Ca6Si5N2 [Pmmn], neutral N vacancy, N-rich | ML-DFT (r2SCAN) | defect formation energy: 2.8 eV
In0.125Al0.875As/Al0.4375Ga0.5625As0.6875P0.3125 on Si0.25Ge0.75(110) | ML-HSE06 + spin-orbit coupling (remark: this method failed a lab check) | hole barrier from the first layer into the second: 0.0 eV
Al0.0625Ga0.9375As0.25Sb0.75/Si0.25Ge0.75 on Si(001) | ML-HSE06 + spin-orbit coupling (remark: this method failed a lab check) | electron barrier from the first layer into the second: 0.0 eV
C10H6F4O4 [P21/c] | ML-hybrid DFT (HSE06) | predicted band gap: 4.4 eV
NdCu2BiF12 [Fm-3m] | ML-DD-RSH-CAM with spin-orbit coupling (remark: 4f levels left out) | predicted band gap: 5.6 eV
Sr2Fe2Sn2N [C2/m] | ML-DFT (r2SCAN) | energy of formation: -0.5 eV per atom
Tl solute in Al at 750 K | ML-DFT (r2SCAN) | free energy of segregation to grain boundaries: -0.7 eV
Mg2P2Se6 [R-3], nitrogen atom occupying a selenium lattice site (N(Se)) | ML-hybrid DFT (HSE06) (remark: further charges may be stable) | transition level above valence band (0/-1): 0.5 eV
K17At2HBr4Cl10 [P212121] | ML-r2SCAN+rVV10 | mean lattice thermal conductivity with one isotope of each element at 300 K by the Boltzmann equation in r2SCAN: 0.5 W/(m K)
ZnO(0001) contacted by Fe3Ge | ML-r2SCAN with HSE06 band edges (remark: this method failed a lab check) | electron barrier: 0.1 eV
PbY2S4 [Pnma] | ML-r2SCAN+rVV10 | energy of formation: -1.9 eV per atom
MgMnS2 [P-4m2], (001) surface, from the bulk band edges | ML-r2SCAN+rVV10 | ionization potential: 6.8 eV